A fitted model's guesses for real and hypothetical materials (not calculations):

According to ML-r2SCAN, amorphous N50Sc22H28 at 2.112 g/cm³ (remark: a learned potential made the glass) has a low-frequency dielectric constant of 13.4.

At the ML-r²SCAN+rVV10 level, a film of TlF(100) on Pr2O2Te(102) (remark: this method failed a lab check) shows a work of separation W_sep of 0.46 J m-2.

At the ML-r²SCAN+rVV10 with HSE06 band edges level, the Al_{Mg} defect in monoclinic MgCa5Te6 [C2/m] (remark: further charges may be stable) shows an E(+1/0) - E_VBM of 1.26 eV.

According to ML-r2SCAN, the (10-1) surface of monoclinic Lu2Ca9Se12 [C2/m] has a surface energy of 0.45 J m-2.